Properties predicted by machine learning for possibly hypothetical materials

ML-r²SCAN+rVV10 with HSE06 band edges predicts that I4/mmm Rb2HgO2(001) on R-3c Al2O3(0001) has a valence offset (film less substrate) of 0.21 eV.
ML-r²SCAN+rVV10 with HSE06 band edges gives rosiaite-type PbSb<sub>2</sub>O<sub>6</sub> (11-20) on hexagonal BN (0001) a valence offset (film less substrate) of -0.84 eV.
ML-r²SCAN+rVV10 with HSE06 band edges gives R-3m CsICl2(01-12) on P4/nmm PrSF(001) (remark: 4f levels left out) a valence offset (film less substrate) of -0.31 eV.
ML-r²SCAN+rVV10 with HSE06 band edges predicts that P-3m1 BaMg2Sb2(0001) on Pm-3m BaSnO3(110), fit 2 has a valence offset (film less substrate) of 2.94 eV.
ML-r²SCAN+rVV10 with HSE06 band edges predicts that hexagonal SrCuAs (0001) on trigonal Se (10-10) has a valence offset (film less substrate) of 0.79 eV.
ML-r²SCAN+rVV10 with HSE06 band edges predicts that trigonal GeO<sub>2</sub> (10-11) on tetragonal InGaSb<sub>2</sub> (112) [zincblende (110)], fit 2 has a valence offset (film less substrate) of -3.97 eV.
ML-r²SCAN+rVV10 with HSE06 band edges gives Fd-3m CoCr2O4(100) on I4mm Pb2ZrTiO6(110) [perovskite (100)] a valence offset (film less substrate) of -0.18 eV.
ML-r²SCAN+rVV10 with HSE06 band edges predicts that cubic SrSe (100) on rhombohedral RbDyO<sub>2</sub> (10-14), fit 2 (remark: 4f levels left out) has a valence offset (film less substrate) of 0.96 eV.
ML-r²SCAN+rVV10 with HSE06 band edges gives P41212 SiO2(101) on P21/c La2SiO5(100) a valence offset (film less substrate) of -1.65 eV.
ML-r²SCAN+rVV10 with HSE06 band edges predicts that β-PbF<sub>2</sub> (110) on cubic Si (110) has a valence offset (film less substrate) of -3.12 eV.
ML-r²SCAN+rVV10 with HSE06 band edges gives orthorhombic Ag<sub>2</sub>O<sub>3</sub> (010) on hexagonal MoTe<sub>2</sub> (0001) a valence offset (film less substrate) of -0.94 eV.
ML-r²SCAN+rVV10 with HSE06 band edges predicts that hexagonal PbI<sub>2</sub> (0001) [4H polytype] on tetragonal SrO<sub>2</sub> (001) has a valence offset (film less substrate) of -0.45 eV.